Calculated results with some random noise added

When substitutional C on the O site immediately neighbouring the In_Hf substitutional defect in monoclinic HfO2 is calculated with approximate HSE06 (remark: the host may rearrange around C_O–In_Hf(+2)), the ε(+2/0) referenced to the valence band edge is 3.05 eV.